Within ML-r2SCAN, SbVBi (I4/mmm) is found to have a largest intraband plasma frequency of 4.1 eV. TaCuPd4Rh (Cm) was studied in ML-r2SCAN, where its reflectance (λ = 550 nm) equals 60 %.